Output of a DFT surrogate for real and hypothetical materials (not calculations):

ML-HSE06 run on Sr3WO6 (space group R-3c) finished: high-frequency dielectric constant = 3.61
ML-r2SCAN run on GeTa2O6 (space group C2/c) finished: ion-clamped dielectric constant (r²SCAN) = 5.35
ML-r2SCAN run on Gd4Ba3O9 (space group P21) finished: ion-clamped dielectric constant (r²SCAN) = 4.04
ML-r2SCAN run on (NH4)2C6O8N6 (space group C2/m) finished: ion-clamped dielectric constant (r²SCAN) = 3.20
ML-r2SCAN run on Ba2P2O7 (dibarium pyrophosphate) (space group P-1) finished: ion-clamped dielectric constant (r²SCAN) = 2.76
ML-HSE06 run on Mo2WTe6 (space group Cmcm) finished: high-frequency dielectric constant = 13.9
ML-r2SCAN+U and HSE06 run on FeTi6TaSiO18 (space group C2) finished: high-frequency dielectric constant = 5.07
ML-r2SCAN+U and HSE06 run on V3InO8 (space group P1) finished: high-frequency dielectric constant = 5.01
ML-r2SCAN run on PdSc2O5 (space group Amm2) finished: ion-clamped dielectric constant (r²SCAN) = 6.19
ML-r2SCAN run on Cd10Cr4Se9S7 (space group P3m1) finished: ion-clamped dielectric constant (r²SCAN) = 7.72
ML-r2SCAN run on gamma-Ta2Ba4O9 (space group P63/m) finished: ion-clamped dielectric constant (r²SCAN) = 3.63
ML-r2SCAN run on RaBr2·H2O (space group Pnma) finished: high-frequency dielectric constant = 3.08
ML-HSE06 run on FeGeSbO6 (space group P42nm) finished: high-frequency dielectric constant = 4.45
ML-r2SCAN run on AgCa2ClO6 (space group P21/c) finished: ion-clamped dielectric constant (r²SCAN) = 4.34
ML-r2SCAN run on BP (boron monophosphide) (space group Fdd2) finished: ion-clamped dielectric constant (r²SCAN) = 9.1
ML-HSE06 run on ZnCd3S4 (space group P-43m) finished: high-frequency dielectric constant = 5.19
ML-HSE06 run on Cr4MnZnS8 (space group F-43m) finished: high-frequency dielectric constant = 7.49
ML-r2SCAN run on Fr2KIn3Se6 (space group Pna21) finished: ion-clamped dielectric constant (r²SCAN) = 4.86
ML-r2SCAN run on CaAg2S2 (space group P-3m1) finished: high-frequency dielectric constant = 6.40
ML-PBE0 run on HfGa2Ba4TeO12 (space group P42/mnm) finished: high-frequency dielectric constant = 4.08
ML-PBEsol+U run on PuAgSr2O6 (space group C2/m) finished: high-frequency dielectric constant = 6.97
ML-r2SCAN run on Sc2LaSr3Sb3Te3 (space group P2/c) finished: ion-clamped dielectric constant (r²SCAN) = 9.9
ML-r2SCAN run on NbScBa2O6 (space group Fm-3m) finished: ion-clamped dielectric constant (r²SCAN) = 4.76
ML-r2SCAN run on RaCu2O2 (space group I41/amd) finished: high-frequency dielectric constant = 5.40